1. amorphous SiO2/BaTa interface: ML-r2SCAN (remark: a learned potential made the glass) rigid work of separation 2.51 J/m^2
2. SnNi2Re2TeO14 [P3, no. 143]: ML-r²SCAN+U+rVV10 shear modulus 36.9 GPa
3. BaxCa1−xHfO3 (x = 0.5)/KNbO3 heterostructure, pseudomorphic on LaAlO3(001): an ML model of a dielectric-dependent hybrid + spin-orbit coupling (remark: this method failed a lab check) conduction band step from Ba0.5Ca0.5HfO3 to KNbO3 -2.68 eV
4. BaScNi2Ga2 [P-3m1]: ML-r2SCAN enthalpy of formation -0.49 eV atom⁻¹
5. Cr(110)/YAlO3(100) stack: ML-r²SCAN+rVV10 with HSE06 band edges Schottky barrier to the conduction band 2.74 eV
6. RbNi3I2 [I4/m, no. 87]: ML-r2SCAN enthalpy of formation -0.33 eV atom⁻¹
7. amorphous HfO2/crystalline Hf3WC4 interface: ML-r2SCAN (remark: a learned potential made the glass) rigid work of separation 2.05 J/m^2
8. LaNiIn5 [P4/mmm, no. 123], In/Ni site exchange, charge: 0: ML-r2SCAN ΔE for site exchange of a nearby atom pair 1.88 eV
9. Tl2CuSbS3 [P2, no. 3]: ML-r2SCAN enthalpy of formation -0.37 eV atom⁻¹
10. ordered In1.75Ga0.25AgO3 [Amm2, no. 38]: ML-r2SCAN (remark: without LO-TO splitting) ω_max(Γ) 643 cm^-1
11. BaCO3(101)/Lu2WO6(100) heterojunction: ML-r²SCAN+rVV10 with HSE06 band edges valence band step from Lu2WO6 to BaCO3 0.33 eV
12. FeBeGe [P-62m], Fe and Be on each other's sites, charge: 0: ML-r2SCAN ΔE for site exchange of a nearby atom pair 0.71 eV
13. amorphous As25Ge29Se46: ML-r²SCAN+rVV10 (remark: a learned potential made the glass) formation energy -0.09 eV atom⁻¹
14. Pb5Al17O23(SbO4)5 [Cm, no. 8]: ML-r2SCAN enthalpy of formation -2.61 eV atom⁻¹
15. Na6As5Se [C2/m, no. 12]: ML-r²SCAN+rVV10 enthalpy of formation -0.61 eV atom⁻¹
16. R-3c AlF3(01-12) on R-3c AlF3(10-11): ML-r²SCAN+rVV10 with HSE06 band edges valence band step from the substrate to the film 0.23 eV
17. HfTiSi [P4/nmm, no. 129], neutral V_Hf, hafnium-rich environment: ML-r2SCAN formation energy E_f 4.05 eV
18. CaIr2Ga2 (031) [Fddd, no. 70]: ML-r2SCAN electron work function 4.22 eV
19. Zn4Ag5B3Pd6 [Imma, no. 74]: ML-r2SCAN estimated energy band gap 0.00 eV
20. film of Mo3Si on AlGaN2(0001): ML-r2SCAN specific interfacial energy 1.84 J/m^2
21. ordered Mg0.5Zn0.5BeSe2 [Pmn21, no. 31], 300 K: ML-r2SCAN lattice thermal conductivity κ_pure of isotopically pure material 15.0 W m⁻¹ K⁻¹
22. inverse spinel NiGa2O4 [Imma, no. 74]: ML-r²SCAN+U CBM effective mass 0.29 m₀
23. Au(001)/ThO2(111) stack: ML-r²SCAN+rVV10 with HSE06 band edges Schottky barrier to the conduction band 3.19 eV
24. AlP/Hg0.125Cd0.3125Mg0.5625Te heterostructure, pseudomorphic on GaSb(110): ML-HSE06 + spin-orbit coupling (remark: this method failed a lab check) valence band step from Hg0.125Cd0.3125Mg0.5625Te to AlP -0.23 eV